Estimated by a model fitted to DFT

## P63/mmc Ti2AlN(0001) on I4/mcm Zr2Ni(110)
ML-predicted r2SCAN+rVV10 results
work of separation: 3.98 J/m²